Surrogate-model predictions

## Imma Ca3GeO (110) grown on Pbam Ca2SnO4 (010)
ML-estimated r2SCAN+rVV10 results
work of separation W_sep: 1.96 J/m²

## P2_1/c Ag2SiS3 (001) grown on Fm-3m PbS (100)
ML-estimated r2SCAN+rVV10 results
work of separation W_sep: 0.43 J/m²

## Pm-3m RuAl (100) grown on Pm-3m Ti3AlN (111)
ML-estimated r2SCAN+rVV10 results
work of separation W_sep: 5.9 J/m²

## I4/mcm Mo2B(211) on Immm V3B4(001)
ML-estimated r2SCAN+rVV10 results
work of separation W_sep: 5.16 J/m²

## P2_12_12 Pd7Se4 (100) grown on Pbcn Rh2O3 (100)
ML-estimated r2SCAN+rVV10 results
remark: this method failed a lab check: work of separation
work of separation W_sep: 1.91 J/m²

## R-3 Pd20Te7 (01-12) grown on Fm-3m ErAs (100)
ML-estimated r2SCAN+rVV10 results
work of separation W_sep: 1.75 J/m²

## Fm-3m NaCl (100) grown on P4_2/ncm AuI (001)
ML-estimated r2SCAN+rVV10 results
work of separation W_sep: 0.17 J/m²

## F-43m DyNiSb (110) grown on F-43m AlSb (110)
ML-estimated r2SCAN+rVV10 results
work of separation W_sep: 1.68 J/m²

## P-3m1 Hf2N2S (0001) grown on P-3m1 MgO2H2 (0001)
ML-estimated r2SCAN+rVV10 results
work of separation W_sep: 0.51 J/m²

## Fm-3m Ar(110) on F-43m TaRuSb(110)
ML-estimated r2SCAN+rVV10 results
work of separation W_sep: 0.19 J/m²

## Fd-3m HfMo2 (110) grown on I4/mcm Fe2B (001)
ML-estimated r2SCAN+rVV10 results
work of separation W_sep: 4.74 J/m²

## Im-3m K(100) on Pm-3m FeNi3(100)
ML-estimated r2SCAN+rVV10 results
work of separation W_sep: 1.1 J/m²

## Fm-3m TbAs(100) on P42/mnm MgF2(101)
ML-estimated r2SCAN+rVV10 results
remark: this method failed a lab check: work of separation
work of separation W_sep: 0.63 J/m²

## Fm-3m Li2O (111) grown on Fm-3m HfO2 (111)
ML-estimated r2SCAN+rVV10 results
work of separation W_sep: 0.45 J/m²

## I41/a CaMoO4(001) on P4/mbm KAlF4(001)
ML-estimated r2SCAN+rVV10 results
work of separation W_sep: 0.25 J/m²

## P4/mmm TiAl (101) grown on I4_1/amd BaCu2O2 (100)
ML-estimated r2SCAN+rVV10 results
remark: this method failed a lab check: work of separation
work of separation W_sep: 2.1 J/m²

## Pm-3m BaSnO3 (100) grown on R-3m RbNdS2 (10-14)
ML-estimated r2SCAN+rVV10 results
work of separation W_sep: 1.03 J/m²

## P6_3/mmc Nb2GaC (0001) grown on I4/mcm V5Si3 (101)
ML-estimated r2SCAN+rVV10 results
work of separation W_sep: 4.8 J/m²

## Fm-3m Pd (111) grown on I4_1/amd Sn (110)
ML-estimated r2SCAN+rVV10 results
work of separation W_sep: 3.13 J/m²

## P2_1/c Pd7Se2 (001) grown on P-3m1 SiTe2 (01-11)
ML-estimated r2SCAN+rVV10 results
work of separation W_sep: 1.64 J/m²

## I-42m Zr3GeO8 (101) grown on Pnma K2SO4 (001)
ML-estimated r2SCAN+rVV10 results
work of separation W_sep: 0.87 J/m²

## I41/a SrMoO4(001) on Cmc21 Ca3Ti2O7(100)
ML-estimated r2SCAN+rVV10 results
work of separation W_sep: 1.14 J/m²

## I4/mcm AgAuF4 (110) grown on I-42d MgSiAs2 (110)
ML-estimated r2SCAN+rVV10 results
work of separation W_sep: 1.13 J/m²

## P-3m1 ZrTe2 (0001) grown on Pnma BaI2 (001)
ML-estimated r2SCAN+rVV10 results
remark: this method failed a lab check: work of separation
work of separation W_sep: 0.23 J/m²